Machine-learning estimates, not calculations

We ran ML-HSE06 on the Te_O-V_Hf pair in HfZrO4 [Pc] (an ordered alloy) and found that its pair binding energy for a Fermi level at mid-gap is 2.77 eV.

When La substituting for Al and substitutional Ga on the Al site on neighbouring sites in α-Al2O3 [R-3c] is calculated with ML-HSE06, the binding energy with the Fermi level at the valence band's top is 0.02 eV.

We ran ML-estimated HSE06 on a vacant In site paired with substitutional As on the In site at nearest-neighbour distance in cubic InP [F-43m] and found that its pair binding energy (As_In(+1) + v_In(-2) → As_In–v_In(-1)) is 1.47 eV.

We ran estimated HSE06 on a Fe_Ga substitution next to hafnium on the gallium site in β-Ga2O3 and found that its defect-pair binding energy for Fe_Ga(0) + Hf_Ga(+1) → Fe_Ga–Hf_Ga(+1) is 0.06 eV.

When Ti occupying one Zr site as a nearest neighbour of the Cr_i defect in monoclinic ZrO2 is calculated with ML-estimated HSE06, the fixed-charge binding energy (q = +1) is 0.42 eV.

We ran estimated HSE06 on the C_O substitutional defect paired with a single Ge vacancy at nearest-neighbour distance in rutile GeO2 and found that its fixed-charge binding energy for C_O(0) + v_Ge(-4) → C_O–v_Ge(-4) is 0.7 eV.

When Ti substituting for Hf immediately neighbouring Cu at an interstitial site in baddeleyite-type HfO2 is calculated with ML-predicted HSE06, the pair binding energy for a Fermi level at the host's own trapped hole's level is 0.32 eV.

We ran estimated HSE06 on an interstitial N atom next to N occupying one Ge site in diamond-cubic Ge [Fd-3m] and found that its association energy for N_Ge(0) + N_i(0) → N_Ge–N_i(0) is 2.08 eV.

When interstitial F directly beside substitutional S on the O site in MgO [Fm-3m] is calculated with ML-estimated HSE06, the binding energy associated with S_O(0) + F_i(-1) → S_O–F_i(-1) is 0.38 eV.

When the Cl_i-H_i complex in 3C-SiC is calculated with estimated HSE06, the energy lowering upon pairing, Cl_i(+1) + H_i(-1) → Cl_i–H_i(0) is 1.53 eV.

We ran ML-estimated HSE06 on the Br_N-C_B complex in cubic BN and found that its charge-conserving binding energy for Br_N(+2) + C_B(+1) → Br_N–C_B(+3) is -1.64 eV.

When a single H interstitial adjacent to Sc on the In sublattice in bixbyite In2O3 [Ia-3] is calculated with estimated HSE06, the equilibrium binding energy at the conduction band's bottom is 0.17 eV.

We ran estimated HSE06 on the F interstitial immediately neighbouring a single Zr atom replacing Ga in cubic GaAs and found that its pair binding energy for a Fermi level at mid-gap is 0.68 eV.

We ran ML-estimated HSE06 on Sc on Cu's site next to a vacancy of O in cuprite (Cu2O) and found that its binding energy (positive if they attract) (Sc_Cu(+2) + v_O(0) → Sc_Cu–v_O(+2)) is 0.06 eV.

When an interstitial Cu atom adjacent to the Si_C substitutional defect in diamond (C) is calculated with surrogate HSE06, the fixed-charge binding energy for Si_C(0) + Cu_i(+1) → Si_C–Cu_i(+1) is 0.09 eV.

When the first-neighbour pair formed by Ge occupying one Ga site and P occupying one Ga site in wurtzite GaN is calculated with surrogate HSE06, the equilibrium binding energy at the conduction band's bottom is 0.27 eV.

When the As-on-O substitution adjacent to Na occupying one Si site in alpha-quartz SiO2 is calculated with ML-estimated HSE06, the binding energy for As_O(0) + Na_Si(-3) → As_O–Na_Si(-3) is 1.46 eV.

When substitutional Na on the Ga site adjacent to the Zn monovacancy in InGaZnO4 [P2/m] (an ordered alloy) is calculated with estimated HSE06, the binding energy (positive if they attract) (Na_Ga(0) + v_Zn(+1) → Na_Ga–v_Zn(+1)) is 1.64 eV.

When the first-neighbour pair formed by an extra H atom between lattice sites and one Si atom in place of a host O atom in romarchite (SnO) is calculated with estimated HSE06, the E_B (neutral) is 0.52 eV.

We ran estimated HSE06 on As in place of one O atom paired with a Li_i interstitial in hexagonal La2O3 and found that its pair binding energy (As_O(+7) + Li_i(+1) → As_O–Li_i(+8)) is -0.53 eV.

We ran ML-predicted HSE06 on W occupying one Al site immediately neighbouring one Ca atom in place of a host Al atom in wurtzite AlN and found that its binding energy (attraction positive) for Ca_Al(-1) + W_Al(-1) → Ca_Al–W_Al(-2) is -0.25 eV.

We ran ML-estimated HSE06 on the 1NN complex of Be on the W sublattice with a single Re atom replacing W in 2H-WSe2 and found that its binding energy (Fermi level at mid-gap) is 0.9 eV.

When the nearest-neighbour pair of interstitial Mn and P on the Si sublattice in diamond cubic Si [Fd-3m] is calculated with ML-estimated HSE06, the binding energy with the Fermi level at the valence band's top is -0.72 eV.

We ran ML-estimated HSE06 on the Ge_Zn-V_Zn complex in ZnTe [F-43m] and found that its pair binding energy for a Fermi level at the valence band's top is 0.52 eV.

When silicon in place of one hafnium atom beside arsenic on the hafnium site in hafnon, HfSiO4 is calculated with ML-predicted HSE06, the pair binding energy at total charge -3 is 0.24 eV.

We ran estimated HSE06 on substitutional copper on the aluminum sublattice paired with a F_i interstitial in zinc-blende AlAs and found that its energy lowering upon pairing, Cu_Al(-2) + F_i(-1) → Cu_Al–F_i(-3) is -0.74 eV.

We ran ML-estimated HSE06 on a nearest-neighbor pair of N in place of one P atom and Cd substituting for Ga in zinc-blende GaP and found that its neutral binding energy is 0.41 eV.

When the nearest-neighbour pair of the Mn interstitial and the Fe_i defect in β-Si3N4 is calculated with surrogate HSE06, the neutral-state association energy is 0.84 eV.

We ran ML-HSE06 on a complex of one S atom in place of a host O atom and one Si atom in place of a host Sr atom at nearest-neighbour separation in antiferrodistortive SrTiO3 and found that its binding energy of the pair in charge state +6 is 0.97 eV.